| compound | symmetry | case | theory | remark | result |
|---|---|---|---|---|---|
| orthorhombic Sr3Al11 | Immm | Al–Sr antisite pair, charge: 0 | ML-r2SCAN | - | formation energy of a close antisite pair 2.31 eV |
| Pb3O4(100)/RbLaO2(0001) junction | - | - | ML-r²SCAN+rVV10 with HSE06 band edges | - | valence band step from RbLaO2 to Pb3O4 -0.94 eV |
| trigonal Mg6RhPt2 | P-3m1 | - | ML-r2SCAN | - | modulus of rigidity 38.3 GPa |
| Cu3Sc | Pm-3m | - | ML-PBEsol | - | electron-phonon resistivity at 300 K 12.6 μΩ·cm |
| monoclinic Ni2Ir | C2/m | - | ML-r2SCAN | - | modulus of rigidity 114 GPa |
| amorphous Al24Te76 | - | - | ML-r²SCAN+rVV10 | a learned potential made the glass | formation energy per atom (E_form) -0.18 eV/atom |
| Er3Si3O10F | Cm | - | ML-r²SCANh | without LO-TO splitting | ω_max(Γ) 1086 cm-1 |
| V3Cr4Fe2MoRh4 | Pmmm | (021) surface | ML-r2SCAN | - | meta-GGA (r2SCAN) adsorption energy for *O -2.21 eV |
| tetragonal In2MoO6(2 0 1) surface | P4_2/mnm | from the bulk band edges | ML-HSE06 | - | E_vac − E_VBM 8.16 eV |
| GaTe | C2/m | H on Te's site, in the growth that favours it most | ML-r²SCAN+rVV10 with HSE06 band edges | further charges may be stable | formation energy (EF = Eg/2) 1.56 eV |
| amorphous Ti60Ta40 oxide | - | - | ML-r²SCAN+rVV10 | a learned potential made the glass | modulus of elasticity in tension 105 GPa |
| monoclinic Co2O(PoO4) | C2/m | - | ML-r2SCAN | without LO-TO splitting | ω_max(Γ) 727 cm-1 |